monoclinic PbTa7O19 in #3 was studied in ML-r2SCAN meta-GGA, where its static dielectric constant equals 47.7.
CdNi4O8 in R-3m was studied in ML-r²SCAN+U and HSE06, where its static dielectric constant equals 10.4.
monoclinic K7Fe5S10 in #15 was studied in ML-r²SCAN and r²SCAN+rVV10, where its static dielectric constant equals 9.2.
CoAl4B2O10 in P21/c was studied in ML-r²SCAN+U and PBEsol+U, where its static dielectric constant equals 9.6.
rhombohedral ZrSnO3 in #148 was studied in ML-r²SCAN and r²SCAN+rVV10, where its static dielectric constant equals 14.7.
Within ML-r²SCANh, CdInGaGeN4 in Pc is found to have a static dielectric constant of 10.9.
tetragonal K2CeTa5O15 in #127 was studied in ML-r²SCAN+U, where its static dielectric constant equals 62.0.
tetragonal AgInSiTe4 in #82 was studied in ML-r²SCAN and r²SCAN+rVV10, where its static dielectric constant equals 11.8.
monoclinic La2ScRhO6 in #14 was studied in ML-r²SCANh, where its static dielectric constant equals 21.0.
Within ML-r²SCAN and r²SCAN+rVV10, monoclinic Sr2Nb2O5 in #4 is found to have a static dielectric constant of 17.1.
Within ML-PBE0, cubic Nd2W3O12 in #230 is found to have a static dielectric constant of 6.39.
orthorhombic In3V2Cl9 in #36 was studied in ML-r²SCAN+U+rVV10 and HSE06, where its static dielectric constant equals 16.7.
Within ML-r2SCAN meta-GGA, triclinic BaIrO4 in #1 is found to have a static dielectric constant of 20.3.
orthorhombic Mg4BeCd7Sb8 in #62 was studied in ML-r²SCAN and r²SCAN+rVV10, where its static dielectric constant equals 30.1.
Within ML-r2SCAN meta-GGA, trigonal MgBe2Te2Se in #156 is found to have a static dielectric constant of 7.9.
tetragonal Ra2YO3Cl in #129 was studied in ML-r²SCANh, where its static dielectric constant equals 20.3.
triclinic NiC8H12S4 in #2 was studied in ML-r²SCAN+rVV10 and PBEsol+U, where its static dielectric constant equals 5.82.
Within ML-r2SCAN meta-GGA, LiP4N7 in Pnma is found to have a static dielectric constant of 8.3.
Within ML-r2SCAN meta-GGA, tetragonal Ag2MgGeSe4 in #82 is found to have a static dielectric constant of 9.7.
Within ML-r²SCAN and r²SCAN+rVV10, monoclinic FrBa6Al6Cr5Se23 in #12 is found to have a static dielectric constant of 12.2.
Li6HgO4 in P42/nmc was studied in ML-r2SCAN meta-GGA, where its static dielectric constant equals 10.5.
cubic KSnF3 in #221 was studied in ML-r²SCAN+U and HSE06, where its static dielectric constant equals 37.6.
Within ML-r2SCAN meta-GGA, orthorhombic Mg6Sn2Si in #71 is found to have a static dielectric constant of 21.3.
MnCoF4 in P21/c was studied in ML-r²SCAN+U and HSE06, where its static dielectric constant equals 6.9.